## amorphous Ge₅₇S₃₁As₁₂
ML-r2SCAN+D3 results
remark: a learned potential made the glass
E_form: -0.05 eV atom⁻¹

## amorphous Se₃₆Te₂₃S₂₁Si₁₅Ga₅
ML-r2SCAN+D3 results
remark: a learned potential made the glass
E_form: -0.29 eV atom⁻¹

## amorphous Se₃₃Te₂₉Sb₁₉S₁₉
ML-r2SCAN+D3 results
remark: a learned potential made the glass
E_form: -0.02 eV atom⁻¹

## amorphous Se₅₁Ge₂₆Si₁₃S₁₀
ML-r2SCAN+D3 results
remark: a learned potential made the glass
E_form: -0.27 eV atom⁻¹

## amorphous Si18Te53Se29
ML-r2SCAN+D3 results
remark: a learned potential made the glass
E_form: -0.08 eV atom⁻¹

## amorphous Al₂O₃-Y₂O₃-ZrO₂ (23.1 mol% Y₂O₃ and 14.8 mol% ZrO₂, balance Al₂O₃)
ML-r²SCAN results
remark: a learned potential made the glass
E_form: -3.31 eV atom⁻¹

## amorphous GeO₂-MgO-TiO₂ (45 mol% MgO and 7 mol% TiO₂, balance GeO₂)
ML-r²SCAN results
remark: a learned potential made the glass
E_form: -2.51 eV atom⁻¹

## amorphous S₇₀Ge₁₈Sb₁₂
ML-r2SCAN+D3 results
remark: a learned potential made the glass
E_form: -0.20 eV atom⁻¹

## amorphous S₄₃Te₂₃Ge₁₇Si₁₇
ML-r2SCAN+D3 results
remark: a learned potential made the glass
E_form: -0.32 eV atom⁻¹

## amorphous Al62Si22Ti8Mg8 oxide
ML-r²SCAN results
remark: a learned potential made the glass
E_form: -3.07 eV atom⁻¹

## amorphous Si71La29 oxide
ML-r²SCAN results
remark: a learned potential made the glass
E_form: -3.15 eV atom⁻¹

## amorphous Se₅₇Ga₂₇Si₁₆
ML-r2SCAN+D3 results
remark: a learned potential made the glass
E_form: -0.48 eV atom⁻¹

## amorphous Ge18As22Si15Te38Se7
ML-r2SCAN+D3 results
remark: a learned potential made the glass
E_form: 0.03 eV atom⁻¹

## amorphous Si₀.₄₄Al₀.₃₇Sc₀.₁₉O₁.₂₃N₀.₃₃
ML-r²SCAN results
remark: a learned potential made the glass
E_form: -2.70 eV atom⁻¹

## amorphous SrO/TiO₂-doped SiO₂ (14 mol% SrO and 4 mol% TiO₂)
ML-r²SCAN results
remark: a learned potential made the glass
E_form: -2.98 eV atom⁻¹

## amorphous Si57La38Al5 oxide
ML-r²SCAN results
remark: a learned potential made the glass
E_form: -3.27 eV atom⁻¹